A fitted model's guesses for possibly hypothetical materials (not calculations).

At the ML model of a dielectric-dependent hybrid + spin-orbit coupling level, the β-(AlxIn1−x)2O3 (x = 0.75)/β-(AlxGa1−x)2O3 (x = 0.375) heterojunction, pseudomorphic on β-Al1.25In0.25Ga0.5O3(001) (remark: this method failed a lab check) shows an electron barrier from the first layer into the second of -0.12 eV.
At the ML-r²SCAN+rVV10 level, SiB3(110) on a Ni3C(01-12) substrate (remark: this method failed a lab check) shows a work of separation of 4.10 J/m².
At the ML-r²SCAN+rVV10 level, BAs(110) on a CaMoO4(001) substrate (remark: this method failed a lab check) shows a work of separation of 0.70 J/m².
At the ML model of a learned potential level, non-crystalline Mn0.51S0.29Te0.14Se0.06 shows a density of 4.16 g/cm³.
At the ML-r2SCAN level, BaHf2 (Imma) shows a plasma frequency of 2.45 eV.
At the ML-r2SCAN level, Ta4Nb3Ga (P4/mmm) shows a plasma frequency of 5.01 eV.
At the ML-r²SCAN+rVV10 level, C2/m Y2Si2O7(110) on Cmce LaOS(110) (remark: this method failed a lab check) shows a work of separation of 1.01 J/m².
At the ML-r²SCAN+rVV10 level, non-crystalline tantalum scandium oxynitride (Sc/(Ta+Sc) = 0.23, N/(N+O) = 0.39) (remark: a learned potential made the glass) shows a Young's modulus of 136 GPa.